According to ML-r2SCAN, monoclinic Ni₂K₅Pd₅ (C2/m) has a spectral extent of optical hyperbolicity of 0.00 eV. At the ML-r2SCAN level, Ba3Ge2Ga3 (Imm2) shows a lightness (L*) of 72.